ML-r2SCAN with HSE06's shift predicts that amorphous Ti56Bi24Y12Si8 oxide (remark: a learned potential made the glass; this method failed a lab check) has an estimated Tauc band gap of 3.86 eV.
ML-r2SCAN+rVV10 gives amorphous Hf35Ta34Sc31 oxide (remark: a learned potential made the glass) a Young's modulus (Y) of 126 GPa.
ML-r²SCAN gives a crystalline Zr3Mg gate electrode on HfO2 (remark: a learned potential made the glass) a work of separation W_sep without relaxation of 3.45 J/m^2.
ML-r2SCAN+rVV10 gives PdSe2 monolayer in contact with PdBi2 an ideal work of separation (unrelaxed) of 0.44 J/m^2.
ML-r2SCAN+rVV10 gives monolayer InSe on Ag(111) an ideal work of separation (unrelaxed) of 0.59 J/m^2.
ML-r²SCAN gives Zr in hcp Co at 600 K a grain boundary segregation free energy of -0.90 eV.
ML-GGA-PBEsol gives Dy2IrIn (P21/m) a ΔHf of -0.68 eV/atom.
ML-r2SCAN with HSE06 band edges predicts that Sc3Si5 on ZnO(0001) (remark: this method failed a lab check) has a ΦBn of -0.60 eV.
ML-HSE06 gives CdIn2HgP2S2 (C2/m) an estimated electronic band gap of 1.28 eV.
ML-r²SCAN gives BaGa2Al2 (P4/nmm) a modulus of elasticity in shear of 39.5 GPa.
ML-r2SCAN+rVV10 with HSE06 band edges predicts that trigonal SnS2(0001) with an orthorhombic Ag2BaSnSe4(010) overlayer has a hole barrier from Ag2BaSnSe4 into SnS2 of 2.05 eV.
ML-r2SCAN with HSE06 band edges predicts that interstitial H in FrFeSe2 (C2/c) (remark: further charges may be stable) has a (+/0) CTL above the VBM of 1.03 eV.
ML-r2SCAN+rVV10 predicts that the (011) face of ordered KSe0.5S1.5 (P21/c) has an ionisation energy of 4.92 eV.
ML-r²SCAN gives a single Mg ↔ Cu site swap in ScMg2Cu (Cmcm) (charge: 0) a site-exchange energy for two neighboring atoms of 0.99 eV.
ML-r2SCAN+rVV10 gives a film of tetragonal LaOCl(001) on TiO2(110) (P42/mnm) (remark: this method failed a lab check) a work of separation (WoS) of 0.33 J/m^2.
ML-r2SCAN with HSE06's shift predicts that amorphous B30.3Mg16.3O36.3N17.1 (remark: a learned potential made the glass; this method failed a lab check) has an estimated Tauc band gap of 5.32 eV.
ML-r2SCAN+rVV10 gives MoSi2N4 monolayer in contact with 1T-TaS2 an ideal work of separation (unrelaxed) of 0.31 J/m^2.
ML-r²SCAN gives Ti8VSi2 (C2/m) a ΔHf of -0.30 eV/atom.
ML-r2SCAN+rVV10 predicts that P63/mmc Nb4AlC3(0001) on Pmc21 AlInN2(100) [wurtzite (11-20)] (remark: this method failed a lab check) has a work of separation (WoS) of 3.36 J/m^2.
ML-r2SCAN+rVV10 predicts that the WB(112)/Cu(111) interface (remark: this method failed a lab check) has an interfacial cleavage energy of 3.53 J/m^2.
ML-HSE06 gives amorphous Si22.9Sc13.4O59.2N4.5 (remark: a learned potential made the glass) an estimated bandgap with tail states of 4.89 eV.
ML-r2SCAN+rVV10 gives the (102) face of Ir2Lu2TeS (P21) a workfunction of 3.81 eV.
ML-HSE06 predicts that AgBaVO4 (P21/m) has an estimated electronic band gap of 4.29 eV.
ML-RPBE gives the (0001) face of Y3Cd2Sn4Ge2 (P-3m1) a RPBE adsorption energy of O of 1.14 eV.
ML-r²SCAN predicts that CdGa4As4Se (Cm) has a static εr of 13.5.
ML-r²SCAN gives Ti8IrSi2 (C2/m) a modulus of elasticity in shear of 61 GPa.
ML-r²SCAN gives YMo2O6N (R32) (remark: without LO-TO splitting) a highest Γ-point phonon frequency of 1053 cm⁻¹.
ML-r²SCAN predicts that Ca6MnGa5Cu14 (P4/mmm) has an estimated electronic band gap of 0.00 eV.
ML-r²SCAN gives a NbIr3/InAs(001) stack an interfacial energy of 1.33 J/m^2.
an ML model of a learned potential gives amorphous As53Y42Ti5 oxide a mass per unit volume of 4.42 g/cc.
ML-r²SCAN predicts that Zr24RuW7N48 (Cm) has a static εr of 33.3.
an ML model of the study of a defect (r2SCAN+rVV10, against HSE06's band edges) gives an interstitial hydrogen atom in Ag2HgGeTe2S2 (C2) (remark: further charges may be stable) a defect formation energy at mid-gap under the most favorable growth conditions of 1.00 eV.